Estimates for ideal, clean interfaces

Calculations on the orthorhombic AlGaN2 (100) [wurtzite (11-20)]/trigonal Rb2PtC2 (10-10) interface with estimated r2SCAN+rVV10 yield a work per unit area to separate the interface into two free surfaces of 0.53 J/m².
Calculations on the rhombohedral Ni3S2 (21-31)/orthorhombic LaLuO3 (111) interface with estimated r2SCAN+rVV10 (remark: this method failed a lab check: work of separation) yield a work per unit area to separate the interface into two free surfaces of 1.11 J/m².
With estimated r2SCAN+rVV10, we obtain for the tetragonal Bi2MgO6 (100)/orthorhombic ScAlN2 (010) [wurtzite (10-10)] interface a work per unit area to separate the interface into two free surfaces of 3 J/m².
With estimated r2SCAN+rVV10, we obtain for Fm-3m TiN(100) on Pnma LaAsTe(101) (remark: this method failed a lab check: work of separation) a work per unit area to separate the interface into two free surfaces of 0.72 J/m².
Calculations on the hexagonal VP (10-10)/orthorhombic V3B4 (001) interface with estimated r2SCAN+rVV10 yield a work per unit area to separate the interface into two free surfaces of 3.77 J/m².
With estimated r2SCAN+rVV10, we obtain for Immm LiC(011) on P-43m Cu3TaSe4(100) a work per unit area to separate the interface into two free surfaces of 0.78 J/m².
Calculations on the orthorhombic CaAg (001)/monoclinic TaSb2 (001) interface with estimated r2SCAN+rVV10 yield a work per unit area to separate the interface into two free surfaces of 1.78 J/m².
With estimated r2SCAN+rVV10, we obtain for the cubic RhSi (111)/hexagonal BN (0001) interface (remark: this method failed a lab check: work of separation) a work per unit area to separate the interface into two free surfaces of 0.63 J/m².
Calculations on the hexagonal MoTe2 (0001)/trigonal CaCd2Sb2 (0001) interface with estimated r2SCAN+rVV10 yield a work per unit area to separate the interface into two free surfaces of 0.37 J/m².
Calculations on the trigonal SrMg2Bi2 (10-11)/hexagonal BN (0001) interface with estimated r2SCAN+rVV10 yield a work per unit area to separate the interface into two free surfaces of 0.29 J/m².
With estimated r2SCAN+rVV10, we obtain for the hexagonal Lu (0001)/cubic YbHg (111) interface a work per unit area to separate the interface into two free surfaces of 2.23 J/m².
With estimated r2SCAN+rVV10, we obtain for the cubic Au (111)/orthorhombic Y3Ge5 (010) interface a work per unit area to separate the interface into two free surfaces of 2.08 J/m².